* trigonal Li2SrCdAs2 (P3m1, trigonal): ML-r2SCAN+rVV10 electron effective mass 0.124 m_e
* SrCa7Be6Mn2Au24 (Amm2): ML-r2SCAN+U estimated band gap 0.00 eV
* AlAs0.3125P0.6875/Al0.1875Ga0.8125As0.875P0.125 heterojunction grown on GaAs(001): ML-HSE06 with spin–orbit coupling (remark: this method failed a lab check) electron barrier from the first layer into the second 0.41 eV
* (2 1 0)-oriented tetragonal CeNi12 surface (I4/mmm, tetragonal): ML-r2SCAN meta-GGA work function 4.17 eV
* triclinic C21H13CdNO4 (P-1, triclinic): ML-r2SCAN+rVV10 electron effective mass 7.2 m_e
* Mn(CO3)2 (P21/c): ML-r2SCAN+U hole mass 5.5 m_e
* amorphous Te37Sn5Se58: ML-r2SCAN+rVV10 (remark: a learned potential made the glass) Young's modulus 16.5 GPa
* orthorhombic CuAlTeSe (I212121, orthorhombic): ML-r2SCAN meta-GGA electronic permittivity by r2SCAN 7.85
* hexagonal ScSiCN (P63mc, hexagonal): ML-r2SCAN, quasi-harmonic to first order mean linear thermal expansion at 300 K by r2SCAN 4.8 10⁻⁶/K
* tetragonal CuGaGeSiP4 (I-4, tetragonal), interstitial nickel: an ML model of the study of a defect (r2SCAN+rVV10, against HSE06's band edges) (remark: further charges may be stable) defect's formation energy in mid-gap, under the growth that favours it 1.71 eV
* a-Ga0.32Ge0.3Sb0.07Te0.31: ML-r2SCAN+rVV10 (remark: a learned potential made the glass) Young's modulus 50.1 GPa
* TiAl(001) [P4/mmm] on AlP(110) [F-43m]: ML-r2SCAN+rVV10 with HSE06 band edges (remark: this method failed a lab check) electron barrier 0.54 eV
* TiRu/6H-SiC(000-1): ML-r2SCAN with HSE06 band edges (remark: this method failed a lab check) electron barrier 1.49 eV
* a-Si0.67Al0.21Ti0.12O1.895: ML-r2SCAN meta-GGA (remark: a learned potential made the glass) estimated gap with tail states 3.24 eV
* Rb3BiSe3 (P213): ML-r2SCAN+rVV10 shear modulus 7.4 GPa
* (1 1 0)-oriented orthorhombic LiNiSnO4 surface (Imma, orthorhombic): ML-r2SCAN meta-GGA ionization potential 5.57 eV